CaPdP (Pnma), (101) surface / ML-r2SCAN / vacuum work function 2.67 eV
tetragonal Sn₂BeMgAs₄ (I4̄), O at an interstitial site / an ML model of the study of a defect (r²SCAN+rVV10, against HSE06's band edges, with one trapped carrier's self-interaction removed) (remark: further charges may be stable) / defect formation enthalpy at mid-gap EF under the growth conditions most favourable to the defect 3.14 eV